Machine-learning estimates, not calculations

1. SrHg(110) (Pm-3m)/RuB2(001) (Pmmn): ML-estimated r2SCAN+rVV10 work per unit area to separate the interface into two free surfaces 2.25 J/m2
2. Pt(100) (Fm-3m)/Pt2B(0001) (P63/mmc): ML-estimated r2SCAN+rVV10 work per unit area to separate the interface into two free surfaces 3.94 J/m2
3. Im-3m Cr(110) on Pbam Ca2SnO4(010): ML-estimated r2SCAN+rVV10 (remark: this method failed a lab check: work of separation) work per unit area to separate the interface into two free surfaces 3.54 J/m2
4. GdSb(100) (Fm-3m)/Cu(111) (Fm-3m): ML-estimated r2SCAN+rVV10 work per unit area to separate the interface into two free surfaces 1.88 J/m2
5. W5Si3(100) (I4/mcm)/ScVO4(110) (I41/amd): ML-estimated r2SCAN+rVV10 (remark: this method failed a lab check: work of separation) work per unit area to separate the interface into two free surfaces 1.36 J/m2
6. TaB(010) (Cmcm)/PbTe(110) (Fm-3m): ML-estimated r2SCAN+rVV10 (remark: this method failed a lab check: work of separation) work per unit area to separate the interface into two free surfaces 2.29 J/m2
7. P4/mmm PdHg(101) on P63/mmc Lu(0001): ML-estimated r2SCAN+rVV10 work per unit area to separate the interface into two free surfaces 3.21 J/m2
8. Pm-3m TbZn(100) on P-6m2 MoC(10-10): ML-estimated r2SCAN+rVV10 work per unit area to separate the interface into two free surfaces 4.15 J/m2
9. Ca(001) on ZrSi(210) (FeB structure): ML-estimated r2SCAN+rVV10 (remark: this method has passed no lab check, and failed one on pairs that react) reversible work per unit area to separate the interface into two free surfaces 1.69 J/m2
10. ZrH2(112) (I4/mmm)/PbF2(110) (Fm-3m): ML-estimated r2SCAN+rVV10 (remark: this method failed a lab check: work of separation) work per unit area to separate the interface into two free surfaces 1.25 J/m2
11. Pm-3n V3Sb(110) on Pnma Ni2Si(100): ML-estimated r2SCAN+rVV10 work per unit area to separate the interface into two free surfaces 5.12 J/m2
12. P63/m Nb3Se4(10-10) on F-43m CdSe(110): ML-estimated r2SCAN+rVV10 (remark: this method failed a lab check: work of separation) work per unit area to separate the interface into two free surfaces 0.78 J/m2
13. Fd-3m LiGa(111) on P63/mmc GaS(0001): ML-estimated r2SCAN+rVV10 (remark: this method failed a lab check: work of separation) work per unit area to separate the interface into two free surfaces 0.43 J/m2
14. Mo2B(001) (I4/mcm)/YSi(111) (Cmcm): ML-estimated r2SCAN+rVV10 work per unit area to separate the interface into two free surfaces 3.5 J/m2
15. RbCl(100) (Fm-3m)/K2PtCl6(100) (Fm-3m): ML-estimated r2SCAN+rVV10 work per unit area to separate the interface into two free surfaces 0.19 J/m2
16. CuI(11-20) (P63mc)/Rb2PtCl6(100) (Fm-3m): ML-estimated r2SCAN+rVV10 work per unit area to separate the interface into two free surfaces 0.18 J/m2
17. Pt2Te3(0001) (R-3m)/CaCd2As2(0001) (P-3m1): ML-estimated r2SCAN+rVV10 (remark: this method failed a lab check: work of separation) work per unit area to separate the interface into two free surfaces 0.44 J/m2
18. RbTmS2(10-14) (R-3m)/Li3Sb(111) (Fm-3m): ML-estimated r2SCAN+rVV10 work per unit area to separate the interface into two free surfaces 0.83 J/m2
19. Cu(111) (Fm-3m)/ScRh3(111) (Pm-3m): ML-estimated r2SCAN+rVV10 work per unit area to separate the interface into two free surfaces 3.58 J/m2
20. NbIr(110) (P4/mmm)/BaTiO3(110) (P4mm): ML-estimated r2SCAN+rVV10 (remark: this method failed a lab check: work of separation) work per unit area to separate the interface into two free surfaces 2.18 J/m2
21. Pd(100) (Fm-3m)/Cu3TaS4(100) (P-43m): ML-estimated r2SCAN+rVV10 (remark: this method failed a lab check: work of separation) work per unit area to separate the interface into two free surfaces 1.62 J/m2
22. Hf(0001) (P63/mmc)/Ti3B4(001) (Immm): ML-estimated r2SCAN+rVV10 work per unit area to separate the interface into two free surfaces 3.47 J/m2
23. CoAl(110)/MoN(0001) stack: ML-estimated r2SCAN+rVV10 (remark: this method has passed no lab check, and failed one on pairs that react) reversible work per unit area to separate the interface into two free surfaces 3.46 J/m2
24. MoO2(100) (P42/mnm)/ZrSi(111) (Cmcm): ML-estimated r2SCAN+rVV10 work per unit area to separate the interface into two free surfaces 2.14 J/m2
25. TiRu(100) (Pm-3m)/V3Ge(100) (Pm-3n): ML-estimated r2SCAN+rVV10 work per unit area to separate the interface into two free surfaces 4.92 J/m2
26. NdTe(100) (Fm-3m)/NaCl(100) (Fm-3m): ML-estimated r2SCAN+rVV10 (remark: this method failed a lab check: work of separation) work per unit area to separate the interface into two free surfaces 0.24 J/m2
27. Cr(110) on GeO2(100) (rutile structure): ML-estimated r2SCAN+rVV10 (remark: this method failed a lab check: a work of adhesion's change between two substrates) reversible work per unit area to separate the interface into two free surfaces 3.62 J/m2
28. Hf3AlN(010) (Cmcm)/WC(10-11) (P-6m2): ML-estimated r2SCAN+rVV10 work per unit area to separate the interface into two free surfaces 4.31 J/m2
29. PrMg(111) (Pm-3m)/YGe(111) (Cmcm): ML-estimated r2SCAN+rVV10 work per unit area to separate the interface into two free surfaces 1.84 J/m2
30. Pt(001)/B-ended TiB2(0001) stack: ML-estimated r2SCAN+rVV10 (remark: this method has passed no lab check, and failed one on pairs that react) reversible work per unit area to separate the interface into two free surfaces 5.07 J/m2
31. TaAs2(10-1) (C2/m)/ZrNi3(0001) (P63/mmc): ML-estimated r2SCAN+rVV10 work per unit area to separate the interface into two free surfaces 2.75 J/m2
32. NbGa3(101) (I4/mmm)/Au(110) (Fm-3m): ML-estimated r2SCAN+rVV10 work per unit area to separate the interface into two free surfaces 2.66 J/m2